ML estimates for known or invented materials (not first-principles results).

At the ML-r2SCAN+rVV10 level, P-3m1 SnS2(0001) on I-42d CuPN2(110) (remark: this method failed a lab check) shows a separation work of 0.4 J m-2.